Properties predicted by machine learning for possibly hypothetical materials (not first-principles results).

crystal, symmetry, case, theory, remark, result
PdBi2/Sb2Te3 monolayer contact, -, -, ML-r2SCAN+rVV10, -, rigid work of separation 0.37 J m⁻²
carbon, "P6_3/mmc, No. 194", dilute solid solution of antimony, ML-r2SCAN+rVV10, -, dissolution energy from the elemental solute 7.29 eV
Bi2Mg3O, "Pbam, No. 55", -, ML-r2SCAN+rVV10, -, G-modulus 17.0 GPa
74SiO2·26MgO glass, -, -, ML-r2SCAN, a learned potential made the glass, estimated electronic gap counting tail states 4.45 eV
a-Zr0.8Sm0.2O1.9 on top of GaN, -, -, ML-r2SCAN with hybrid band edges, a learned potential made the glass; this method failed a lab check; 4f levels left out, conduction band offset ΔE_c (positive if lower in GaN) 1.37 eV
Zr (0001)/WSi2N4 monolayer contact, -, -, ML-r2SCAN+rVV10 with HSE06 band edges, this method failed a lab check, electron barrier height 0.41 eV
Li5SbO5, "C2/m, No. 12", "neutral missing Sb atom, Sb-rich", ML-r2SCAN, -, formation energy 10.45 eV
GePo7O16, "C2/c, No. 15", "O self-interstitial, growth conditions giving the lowest defect formation energy", ML-r2SCAN with HSE06 band edges, further charges may be stable, defect formation enthalpy with the Fermi energy at midgap 1.59 eV
MoO, P-62m, (20-21) surface, ML-RPBE, -, E_ads(S) from RPBE -1.88 eV
K6Ca3V4P2O18, P21/c, at 300 K, ML-r2SCAN, -, isotopically pure lattice thermal conductivity 1.07 W/mK
CaBa3Cs8Cl4F12, "Fmm2, No. 42", -, ML-r2SCAN, -, E_f -3.24 eV atom⁻¹
Sn2Co28Zr6Ge3(1 1 0) surface, "I4/m, No. 87", -, an ML model of the study of adsorption in HSE06+D4 (starting from r2SCAN's structures), -, HCOO adsorption energy (HSE06+D4) -3.13 eV
Zr2VCaO6, "C2/c, No. 15", -, ML-r2SCAN+U, -, hole effective mass m_h* 19.8 m_e
amorphous Mo85Hf15 oxide, -, -, ML-r2SCAN+rVV10, a learned potential made the glass, ρ 5.06 g/cm^3
SiB3 (010) with a LiOH (001) overlayer, -, -, ML-r2SCAN+rVV10, this method failed a lab check, interface separation energy 0.43 J m⁻²
Zn9La4Ca3O18, "R-3, No. 148", -, ML-r2SCAN, -, electron effective mass 0.43 m_e
LaCuOS (001) with a ZrSi2 (021) overlayer, -, -, ML-r2SCAN+rVV10, this method failed a lab check, interface separation energy 1.60 J m⁻²
Os (0001) on top of zircon-structured YVO4 (110), -, -, ML-r2SCAN+rVV10, this method failed a lab check, work of interfacial separation per unit area 1.15 J m⁻²
Fe84Nb16 glass, -, -, ML-r2SCAN, a learned potential made the glass, formation energy E_f 0.14 eV atom⁻¹
Ru4Au2Pd, "P4_2/mmc, No. 131", -, ML-r2SCAN, -, estimated bandgap energy 0.00 eV
Zr13Al32GaPd20, Imm2, -, ML-r2SCAN, -, compression modulus 142 GPa
lithium tantalate(11-20) surface, "R3m, No. 160", -, ML-r2SCAN, -, ionization potential (IP) 7.42 eV
Cd2Mg4Ba(2 1 1) surface, "P4_2/mnm, No. 136", -, ML-r2SCAN, -, workfunction 3.31 eV
ScRuRhGa, Pmmm, -, ML-r2SCAN, -, compression modulus 182 GPa